Estimated by a model fitted to DFT

Task: estimate the estimated r2SCAN+rVV10 result for B2 YAg(110) on anti-ThCr2Si2-type Gd2BiO2(101).
Answer: work of separation 1.95 J/m²

Q: What does estimated r2SCAN+rVV10 give for Fm-3m Rh2P(100) on I-4m2 KGa3(112) (remark: this method failed a lab check: work of separation)?
A: The work of separation is 3.52 J/m².

Task: estimate the estimated r2SCAN+rVV10 result for A15 Nb3Te(111) on hexagonal manganese telluride (0001) (remark: this method failed a lab check: work of separation).
Answer: work of separation 1.83 J/m²

Q: What does estimated r2SCAN+rVV10 give for Pm-3m Sc3InN(100) on Fm-3m CoSi2(110)?
A: The work of separation is 2.92 J/m².

Task: estimate the estimated r2SCAN+rVV10 result for P42/mnm CrO2(100) on Fm-3m HoS(100).
Answer: work of separation 2.72 J/m²

Q: What does estimated r2SCAN+rVV10 give for the platinum(111)/cobalt monosilicide (001) interface (remark: this method has passed no lab check, and failed one on pairs that react)?
A: The work of separation is 3.82 J/m².

Q: What does estimated r2SCAN+rVV10 give for P-6m2 MoC(10-10) on Pm-3m Mg3NF3(100) (remark: this method failed a lab check: work of separation)?
A: The work of separation is 1.36 J/m².

Task: estimate the estimated r2SCAN+rVV10 result for β′-TaRu(101) on tetragonal neodymium oxytelluride (103) (remark: this method failed a lab check: work of separation).
Answer: work of separation 1.88 J/m²

Task: estimate the estimated r2SCAN+rVV10 result for tetragonal tin dioxide (100) on rhombohedral RbLuSe2(10-14).
Answer: work of separation 0.92 J/m²

Q: What does estimated r2SCAN+rVV10 give for cubic PdCu3(110) on CsCl-type TmTl(100)?
A: The work of separation is 3.47 J/m².

Q: What does estimated r2SCAN+rVV10 give for TiAl(101) on YSi(010) (CrB structure) (remark: this method has passed no lab check, and failed one on pairs that react)?
A: The work of separation is 2.04 J/m².

Q: What does estimated r2SCAN+rVV10 give for rhombohedral AgScO2(01-12) on tetragonal barium orthostannate (001)?
A: The work of separation is 0.7 J/m².

Task: estimate the estimated r2SCAN+rVV10 result for tetragonal barium titanate (100) on cubic cesium auride (110).
Answer: work of separation 0.78 J/m²

Q: What does estimated r2SCAN+rVV10 give for Cmcm HfGe2(010) on P42/mnm TaO2(100)?
A: The work of separation is 1.63 J/m².

Task: estimate the estimated r2SCAN+rVV10 result for rock-salt neodymium antimonide (100) on fcc silver(110).
Answer: work of separation 1.22 J/m²

Task: estimate the estimated r2SCAN+rVV10 result for cubic Mo3Ge(100) on orthorhombic dicobalt silicide (001).
Answer: work of separation 4.3 J/m²

Q: What does estimated r2SCAN+rVV10 give for tetragonal Mn2Au(110) on fcc aluminum(100)?
A: The work of separation is 2.69 J/m².

Q: What does estimated r2SCAN+rVV10 give for fluorite-type PtIn2(111) on rhombohedral lanthanum aluminate (01-12) (remark: this method failed a lab check: work of separation)?
A: The work of separation is 1.12 J/m².

Q: What does estimated r2SCAN+rVV10 give for fcc copper(111) on tetragonal magnesium hydride (100) (remark: this method failed a lab check: work of separation)?
A: The work of separation is 1.67 J/m².

Q: What does estimated r2SCAN+rVV10 give for tetragonal copper indium diselenide (101) on monoclinic Ag2SiS3(10-1)?
A: The work of separation is 0.41 J/m².

Q: What does estimated r2SCAN+rVV10 give for I4/mcm Hf2Si(211) on R-3m KSmS2(0001) (remark: this method failed a lab check: work of separation)?
A: The work of separation is 0.35 J/m².

Task: estimate the estimated r2SCAN+rVV10 result for fcc palladium(100) on perovskite potassium magnesium hydride (110) (remark: this method failed a lab check: work of separation).
Answer: work of separation 2.32 J/m²

Q: What does estimated r2SCAN+rVV10 give for Pnma BaBr2(001) on P-3m1 HfS2(0001)?
A: The work of separation is 0.26 J/m².

Task: estimate the estimated r2SCAN+rVV10 result for Pm-3m NdCd(110) on Pna21 CdP2(100) (remark: this method failed a lab check: work of separation).
Answer: work of separation 1.55 J/m²

Task: estimate the estimated r2SCAN+rVV10 result for tetragonal Ta2Ni(211) on tetragonal bismuth oxyfluoride (001) (remark: this method failed a lab check: work of separation).
Answer: work of separation 1.65 J/m²

Q: What does estimated r2SCAN+rVV10 give for bcc potassium(100) on hcp lutetium(10-10)?
A: The work of separation is 0.74 J/m².

Task: estimate the estimated r2SCAN+rVV10 result for trigonal barium zincate (10-10) on tetragonal bismuth oxyselenide (101).
Answer: work of separation 1.08 J/m²

Q: What does estimated r2SCAN+rVV10 give for Pm-3m AuZn(110) on Fm-3m ThGe(100)?
A: The work of separation is 1.91 J/m².

Task: estimate the estimated r2SCAN+rVV10 result for cubic lanthanum(100) on body-centered tetragonal indium(001).
Answer: work of separation 1.99 J/m²

Q: What does estimated r2SCAN+rVV10 give for rhombohedral aluminum fluoride (01-12) on cubic antiperovskite Ca3PN(110)?
A: The work of separation is 0.66 J/m².

Task: estimate the estimated r2SCAN+rVV10 result for cubic niobium-tin(110) on tetragonal Ga2AsP(112) [zincblende (110)] (remark: this method failed a lab check: work of separation).
Answer: work of separation 3.5 J/m²

Q: What does estimated r2SCAN+rVV10 give for aragonite-type lanthanum borate (011) on tetragonal lutetium phosphate (110)?
A: The work of separation is 0.82 J/m².